crystal	symmetry	functional	conduction-band spin-splitting coefficient α [eV Å]
Ba$_2$F$_2$HgTe$_2$	P2$_1$3	ML-r2SCAN + spin-orbit coupling	0.2698
Br$_2$I$_4$Tl$_3$Tm	C2	ML-r2SCAN + spin-orbit coupling	0.3143
ordered SrSe$_{0.5}$S$_{0.5}$	R$\bar{3}$m	ML-r2SCAN + spin-orbit coupling	0.0000
Ge$_{12}$H$_6$N$_4$O$_2$S	P$\bar{1}$	ML-r2SCAN + spin-orbit coupling	0.0000
Ca$_4$O$_{12}$PtZr$_3$	P$\bar{1}$	ML-r2SCAN + spin-orbit coupling	0.0000
Br$_2$HgO$_2$PbSr	Cm	ML-r2SCAN + spin-orbit coupling	0.8515
Cl$_6$FrKLiSb	C2/c	ML-r2SCAN + spin-orbit coupling	0.0000
K2SrThSe4	P2/m	ML-r2SCAN + spin-orbit coupling	0.0000
SrMg3Cl8	Pm-3m	ML-r2SCAN + spin-orbit coupling	0.0000
SrF4	P21/m	ML-r2SCAN + spin-orbit coupling	0.0000
BaCl$_3$H	P2$_1$/c	ML-r2SCAN + spin-orbit coupling	0.0000
Be$_2$FI$_3$	Pmm2	ML-r2SCAN + spin-orbit coupling	0.1491
AlF$_7$Sn	P3$_1$21	ML-r2SCAN + spin-orbit coupling	0.0565
Sr2CdWO6	Fm-3m	ML-r2SCAN + spin-orbit coupling	0.0000
BaTaAsO6	P-31c	ML-r2SCAN + spin-orbit coupling	0.0000
Br$_5$P$_4$S$_4$Ta	P$\bar{1}$	ML-r2SCAN + spin-orbit coupling	0.0000
BiLa$_3$S$_6$	Cmc2$_1$	ML-r2SCAN + spin-orbit coupling	0.3868
CrPSe	Pbca	ML-r2SCAN + spin-orbit coupling	0.0000
Br$_2$Re$_3$Te$_4$Tl	Pmc2$_1$	ML-r2SCAN + spin-orbit coupling	0.3145
BaGeTe2	#14	ML-r2SCAN + spin-orbit coupling	0.0000
C$_{28}$H$_{38}$Br$_2$Cu$_2$N$_2$P$_2$PtS$_2$	P$\bar{1}$	ML-r2SCAN + spin-orbit coupling	0.0000
HfMo$_3$O$_{12}$Rb$_2$	R$\bar{3}$m	ML-r2SCAN + spin-orbit coupling	0.0000
B$_2$O$_6$SnTl$_2$	R$\bar{3}$m	ML-r2SCAN + spin-orbit coupling	0.0000
Bi$_2$Cs$_3$K$_3$O$_6$	Cm	ML-r2SCAN + spin-orbit coupling	0.2744
LaCuCdSe3	P21/m	ML-r2SCAN + spin-orbit coupling	0.0000
CaN$_2$Zr	Pnma	ML-r2SCAN + spin-orbit coupling	0.0000
Cl$_2$Pb$_3$Se$_2$	Pnma	ML-r2SCAN + spin-orbit coupling	0.0000
AgAl$_6$Ba$_3$NbS$_{15}$	P$\bar{1}$	ML-r2SCAN + spin-orbit coupling	0.0000
Ca$_5$O$_{20}$Pu$_3$Sr$_6$	P1	ML-r2SCAN + spin-orbit coupling	0.0833
C$_3$H$_3$N$_7$S$_3$	P$\bar{1}$	ML-r2SCAN + spin-orbit coupling	0.0000
AgCd2(SeO3)2(OH)	P21/c	ML-r2SCAN + spin-orbit coupling	0.0000
RaPb3Br8	Pm-3m	ML-r2SCAN + spin-orbit coupling	0.0000